Formula & Symmetry & System & Functional & Remark & Result \\
\hline
interface of GaAs1−xSbx (x = 0.5) with InxAl1−xAs (x = 0.125), strained to GaAs (001) & - & - & ML-HSE06 with spin–orbit coupling & this method failed a lab check & hole barrier from the first layer into the second 1.11 eV \\
Cu2TiO3(SeO3) & C2/c & - & ML-r2SCAN+rVV10 & - & bulk modulus 73 GPa \\
tin telluride (SnTe2) & I-42d & - & ML-r2SCAN+rVV10 & without LO-TO splitting & highest zone-center phonon 195 cm⁻¹ \\
Ca3YGaGeO8 & R-3 & - & ML-r2SCAN & - & formation energy -2.87 eV per atom \\
interface of β-AlxIn1−xGaO3 (x = 0.5) with β-Al0.25In0.25Ga1.5O3, strained to β-Al0.25Ga1.75O3 (010) & - & - & an ML model of a dielectric-dependent hybrid with spin–orbit coupling & this method failed a lab check & hole barrier from the first layer into the second 0.21 eV \\
lead(110) contact to ML zirconium nitride chloride & - & - & ML-r2SCAN+rVV10 & - & unrelaxed work of separation 0.31 J/m² \\
K7Li2Mg7V11O39 & R-3 & - & ML-r2SCAN & - & formation energy -2.71 eV per atom \\
plutonium tantalum vanadium oxide (Pu4Ta5V2O24) & P-1 & - & ML-HSE06 & - & estimated band gap 1.83 eV \\
lithium molybdenum telluride (LiMo9Te20) & P-1 & - & ML-r2SCAN+rVV10 & - & formation energy -0.32 eV per atom \\
intermetallic Ag10IrRh3 & P63/mmc & - & ML-r2SCAN & - & mean linear thermal expansion at 300 K 15.2 ppm/K \\
Pm-3m SrTiO3(100) on Fm-3m Rb2S(110) & - & - & ML-r2SCAN+rVV10 with HSE06 band edges & - & valence offset (film less substrate) -1.56 eV \\
bcc Ti & - & dilute-limit Sn incorporation & ML-r2SCAN & - & heat of solution from its element -1.28 eV \\
calcium tantalum sulfide (CaTa2S6) & Pmn21 & - & ML-HSE06 & - & electronic permittivity 8.5 \\
ScCoIn & Pnma & - & ML-r2SCAN & - & plasma energy in r2SCAN 2.01 eV \\
intermetallic V4W5Mo2 & C2/m & - & ML-r2SCAN & - & bulk modulus 263 GPa \\
interface of In0.3125Al0.6875As0.3125P0.6875 with In0.0625Al0.625Ga0.3125As, strained to In0.275Al0.725As (001) & - & - & ML-HSE06 with spin–orbit coupling & this method failed a lab check & electron barrier from the first layer into the second 0.23 eV \\